In2Cu3Ga [P6_3/mmc] by ML-DFT (r2SCAN) → real part ε1 of the complex permittivity for 633 nm light -26.4